ML estimates for possibly hypothetical materials.

| formula | space group | functional | Poisson coefficient |
|---|---|---|---|
| tetragonal SnNbMoO<sub>6</sub> | #102 | ML-r2SCAN+U | 0.315 |
| monoclinic Y<sub>2</sub>NiB<sub>4</sub>O<sub>10</sub> | #14 | ML-r2SCAN+U | 0.241 |
| orthorhombic Ta<sub>2</sub>TlPdF<sub>12</sub> | #30 | ML-DFT (r2SCAN) | 0.324 |
| BaCa3La | Pm-3m | ML-DFT (r2SCAN) | 0.264 |